Surrogate-model predictions

formula	symmetry	case	method	remark	result
HfO2	Pca21	vacancy on the O sublattice paired with a single Ag atom replacing Hf at nearest-neighbour distance	surrogate HSE06	shallow levels aren't counted	CBM-referenced depth of ε(+2/+1) 5.56 eV
4H-SiC	-	In on Si's site next to Si on C's site	surrogate HSE06	shallow levels aren't counted	ε(+3/+1) measured down from the conduction band edge 2.92 eV